Machine-learned estimates follow: all values approximate what the named method would give, and none is a calculation or measurement. Some random noise has been added.

The table lists the estimated r²SCAN+rVV10 impurity-modified work of separation for the Pb(111)/Hf-ended aluminium diboride-structured HfB2(0001) interface after the addition of 1.3e15 atoms/cm² of C (remark: this method has passed no lab check, and failed one on pairs that react) as 1.18 J/m2.
With exchange and correlation described by estimated r²SCAN+rVV10, the impurity-modified work of separation for the TiAl(101)/ZrO2(210) (polar orthorhombic hafnia type) interface with 7.8 atoms/nm² of Mg (remark: this method failed a lab check: a work of adhesion's change between two substrates) is 1.6 J/m2.
Next is Ta on Ge's site next to interstitial vanadium in diamond-cubic Ge (Fd-3m), where estimated HSE06 puts the binding energy (positive if they attract) (between neutral defects) at 1.8 eV.
The estimated HSE06 result for the binding energy for neutral pair from neutral constituents (isolated defects minus complex) of the Be-W pair (BeSi–WGe) in zinc blende Si0.5Ge0.5 (an ordered alloy) is 0.0 eV.
Next is a nearest-neighbor F_P–Ga_In pair in zinc-blende InP, where estimated HSE06 puts the binding energy (positive if they attract) (between neutral defects) at about 0.2 eV.
Property: incremental binding energy (separate cluster and interstitial minus the combined complex, all neutral); system: the complex formed when the H interstitial joins a vacant site bordered by four C in substitutional positions in diamond cubic Si; estimated HSE06 value: 3.5 eV.
Note that the estimated r²SCAN relaxed film-substrate work of separation for ZrO2(111) (baddeleyite type) covered first with 8.1e14 atoms/cm² of H and then with Ir(111) (remark: not checked against measurements) is 0.25 J/m2.
System: cerium-site germanium neighboring cerium-site antimony in ceria (CeO₂) (#225); functional: estimated HSE06; binding energy of the complex (neutral pair from neutral constituents, energy cost of separating the pair): about 0.71 eV.
